Machine-learning estimates, not calculations

At the ML-estimated HSE06 hybrid DFT level, the V_Hf-Cu_i associate in monoclinic hafnium oxide (P21/c, no. 14) shows a complex binding energy (V_Hf⁻³ + Cu_i⁺² → (V_Hf–Cu_i)⁻¹, > 0 is attractive) of 4.41 eV.